Machine-learning estimates, not calculations

{"formula": "diamond cubic Si", "sg": "Fd-3m, No. 227", "case": "substitutional Pd impurity complexed with a substitutional Ge impurity", "xc": "ML-HSE06", "E_bind (energy released on pairing) for (Ge_Si-Pd_Si)^+ from Ge_Si^0 + Pd_Si^+ [eV]": 0.07}
{"formula": "α-quartz GeO2", "sg": "P3_121, No. 152", "case": "interstitial Li complexed with a substitutional Hf impurity at the Ge site", "xc": "surrogate HSE06", "E_bind (energy released on pairing) for neutral pair from neutral constituents [eV]": 0.29}
{"formula": "monoclinic ZrO2", "case": "substitutional In impurity at the Zr site complexed with a substitutional As impurity at the Zr site", "xc": "ML-HSE06", "E_bind (energy released on pairing) for (As_Zr-In_Zr)^+ from As_Zr^+ + In_Zr^0 [eV]": 0.36}
{"formula": "hexagonal GaN", "case": "N interstitial complexed with a substitutional Ag impurity at the Ga site", "xc": "ML-predicted HSE06", "E_bind (energy released on pairing) for neutral pair from neutral constituents [eV]": 2.87}
{"formula": "m-HfO2", "case": "interstitial Fe complexed with a substitutional Ta impurity at the Hf site", "xc": "surrogate HSE06", "E_bind (energy released on pairing) for (Ta_Hf-Fe_i)^3- from Ta_Hf^- + Fe_i^2- [eV]": 0.23}
{"formula": "HfZrO4", "sg": "Pc, No. 7", "case": "substitutional Na impurity at the Hf site complexed with a substitutional Mn impurity at the Hf site, ordered alloy", "xc": "ML-estimated HSE06", "E_bind (energy released on pairing) for (Mn_Hf-Na_Hf)^+ from Mn_Hf^+ + Na_Hf^0 [eV]": 0.59}
{"formula": "low quartz (SiO2)", "case": "interstitial Na complexed with interstitial Na", "xc": "estimated HSE06", "E_bind (energy released on pairing) for (Na_i-Na_i)^0 from Na_i^- + Na_i^+ [eV]": 2.23}
{"formula": "zinc-blende ZnS", "sg": "F-43m, No. 216", "case": "substitutional Cu impurity at the Zn site complexed with a substitutional As impurity at the S site", "xc": "ML-predicted HSE06", "E_bind (energy released on pairing) for neutral pair from neutral constituents [eV]": 0.76}
{"formula": "zinc-blende InP", "case": "substitutional Ga impurity at the P site complexed with a substitutional C impurity at the P site", "xc": "ML-estimated HSE06", "E_bind (energy released on pairing) for neutral pair from neutral constituents [eV]": 1.19}
{"formula": "h-BN", "case": "substitutional Sc impurity at the B site complexed with a substitutional Ba impurity at the B site", "xc": "surrogate HSE06", "E_bind (energy released on pairing) for (Ba_B-Sc_B)^+ from Ba_B^+ + Sc_B^0 [eV]": 1.48}
{"formula": "4H-SiC", "case": "substitutional Al impurity at the Si site complexed with a substitutional Al impurity at the Si site", "xc": "estimated HSE06", "E_bind (energy released on pairing) for neutral pair from neutral constituents [eV]": 0.23}
{"formula": "rutile TiO2", "sg": "P4_2/mnm, No. 136", "case": "interstitial Cl complexed with a substitutional Nb impurity at the Ti site", "xc": "estimated HSE06", "E_bind (energy released on pairing) for (Nb_Ti-Cl_i)^2+ from Nb_Ti^+ + Cl_i^+ [eV]": 0}
{"formula": "2H-MoS2", "case": "interstitial H complexed with a substitutional Ca impurity at the Mo site", "xc": "surrogate HSE06", "E_bind (energy released on pairing) for Fermi level at the valence band maximum [eV]": 0.93}
{"formula": "diamond (C)", "case": "interstitial Li complexed with a substitutional Se impurity", "xc": "ML-HSE06", "E_bind (energy released on pairing) for (Se_C-Li_i)^+ from Se_C^0 + Li_i^+ [eV]": 1.63}
{"formula": "β-Ga2O3", "case": "interstitial Be complexed with a substitutional Mo impurity at the Ga site", "xc": "estimated HSE06", "E_bind (energy released on pairing) for (Mo_Ga-Be_i)^3+ from Mo_Ga^+ + Be_i^2+ [eV]": -0.71}
{"formula": "zinc-blende GaP", "sg": "F-43m, No. 216", "case": "Ga vacancy defect complexed with a substitutional Ti impurity at the Ga site", "xc": "ML-predicted HSE06", "E_bind (energy released on pairing) for (Ti_Ga-Vac_Ga)^2- from Ti_Ga^0 + Vac_Ga^2- [eV]": 1.04}
{"formula": "rhombohedral LaAlO3", "sg": "R-3c", "case": "Li on Al's site next to interstitial F", "xc": "ML-predicted HSE06", "E_bind (energy released on pairing) for (Li_Al-F_i)^0 from Li_Al^0 + F_i^0 [eV]": 1.64}
{"formula": "InGaZnO4", "sg": "P2/m, No. 10", "case": "interstitial F complexed with a substitutional Ti impurity at the Zn site, ordered alloy", "xc": "ML-predicted HSE06", "E_bind (energy released on pairing) for neutral pair from neutral constituents [eV]": 3.03}
{"formula": "alpha-Al2O3", "sg": "R-3c, No. 167", "case": "substitutional Si impurity at the Al site complexed with a substitutional Fe impurity at the Al site", "xc": "estimated HSE06", "E_bind (energy released on pairing) for (Fe_Al-Si_Al)^3- from Fe_Al^2- + Si_Al^- [eV]": 0.35}
{"formula": "bixbyite In2O3", "case": "interstitial Fe complexed with a substitutional N impurity at the O site", "xc": "ML-HSE06", "E_bind (energy released on pairing) for Fermi level at the host's own trapped hole's level [eV]": -2.98}
{"formula": "wurtzite AlN", "sg": "P63mc", "case": "K on Al's site next to Li on Al's site", "xc": "surrogate HSE06", "E_bind (energy released on pairing) for (K_Al-Li_Al)^0 from K_Al^0 + Li_Al^0 [eV]": 2.19}
{"formula": "bixbyite Y2O3", "case": "substitutional W impurity at the Y site complexed with a substitutional Ti impurity at the Y site", "xc": "surrogate HSE06", "E_bind (energy released on pairing) for (Ti_Y-W_Y)^0 from Ti_Y^0 + W_Y^0 [eV]": 0.55}
{"formula": "zinc-blende GaAs", "sg": "F-43m, No. 216", "case": "interstitial K complexed with a substitutional Cu impurity at the Ga site", "xc": "ML-predicted HSE06", "E_bind (energy released on pairing) for (Cu_Ga-K_i)^0 from Cu_Ga^- + K_i^+ [eV]": 0.54}
{"formula": "Ge-I", "case": "interstitial C complexed with a substitutional S impurity", "xc": "surrogate HSE06", "E_bind (energy released on pairing) for Fermi level in the middle of the gap [eV]": 2.07}